Approximate values from a learned model (not calculations).

Task: estimate the ML model of a dielectric-dependent hybrid+SOC result for a β-Ga2O3/β-(InxGa1−x)2O3 (x = 0.25) heterostructure on a (−201) β-Ga2O3 substrate (remark: this method failed a lab check).
Answer: electron barrier from the first layer into the second -0.17 eV

Q: What does ML-r²SCAN give for trigonal Nd6Mg3GeSe14 [P3]?
A: The mean lattice thermal conductivity with one isotope of each element at 300 K by the Boltzmann equation in r2SCAN is 0.95 W/(m K).

Q: What does ML-r2SCAN+U, with HSE06's ε∞ give for monoclinic CsFeF4 [P21/m]?
A: The static permittivity is 8.0.

Q: What does ML-r²SCAN give for monoclinic Ba3La2O6(11-1) surface [C2/m]?
A: The surface energy is 0.55 J/m2.

Q: What does ML-r²SCAN give for rhombohedral Cs2Zn3HfF12 [R-3m]?
A: The estimated band gap is 5.43 eV.

Task: estimate the ML-r2SCAN+U result for Sr3GaWO7 [I4mm].
Answer: estimated band gap 1.27 eV

Q: What does an ML model of a learned potential give for a-Si0.89La0.07Sc0.04O1.46N0.32?
A: The density is 2.75 g/cm³.

Task: estimate the ML-r²SCAN result for a-(SiO2)0.505(SrO)0.419(Sc2O3)0.075 (remark: a learned potential made the glass).
Answer: estimated gap with tail states 4.37 eV

Task: estimate the ML-HSE06 result for tetragonal Sc4Cu3Sn5O19(100) surface [P4/ncc] (from the bulk band edges).
Answer: ionization energy 7.38 eV

Task: estimate the ML model of a dielectric-dependent hybrid+SOC result for a β-(AlxIn1−x)2O3 (x = 0.75)/β-Al0.25In0.25Ga1.5O3 heterostructure on a (010) β-Al0.75Ga1.25O3 substrate (remark: this method failed a lab check).
Answer: hole barrier from the first layer into the second -0.24 eV

Q: What does ML-r²SCAN give for orthorhombic cadmium(II) hydroxide [Pnma]?
A: The electronic permittivity is 3.19.

Q: What does ML-r²SCAN give for Ni54Nb46 metallic glass (at.%) (remark: a learned potential made the glass)?
A: The formation energy is -0.07 eV/atom.

Task: estimate the ML-r²SCAN result for tetragonal CaZr3C2N2(116) surface [I-4m2].
Answer: surface energy 1.40 J/m2

Task: estimate the ML-r²SCAN result for MgRhIrGe [Cc].
Answer: plasma frequency 4.24 eV

Task: estimate the ML-r²SCAN result for Gd3NS3 [Pnma].
Answer: shear modulus 36.3 GPa

Task: estimate the ML-r2SCAN+rVV10 result for monoclinic Ca5SeTe4(110) surface [C2/m] (from the bulk band edges).
Answer: ionization energy 4.80 eV